{"compound": "amorphous Ga0.16Ge0.21Te0.22S0.41", "method": "ML-r2SCAN with HSE06's shift", "remark": "a learned potential made the glass; this method failed a lab check", "predicted Tauc gap [eV]": 1.03}
{"compound": "amorphous Sr64Mg25Al11 oxide", "method": "ML-r2SCAN with HSE06's shift", "remark": "a learned potential made the glass; this method failed a lab check", "predicted Tauc gap [eV]": 4.11}
{"compound": "amorphous Ga0.29Al0.26In0.25Zn0.2O1.4", "method": "ML-r2SCAN with HSE06's shift", "remark": "a learned potential made the glass; this method failed a lab check", "predicted Tauc gap [eV]": 2.96}
{"compound": "amorphous Si0.5Al0.5O1.75", "method": "ML-r2SCAN with HSE06's shift", "remark": "a learned potential made the glass; this method failed a lab check", "predicted Tauc gap [eV]": 6.28}